# Neural-network predictions for possibly hypothetical materials

Calculations on IrGaLaO$_{6}$(2$\bar{1}$$\bar{1}$1) surface (P$\bar{3}$1c, #163) with ML-r²SCAN yield a surface energy per unit area of 0.94 J/m².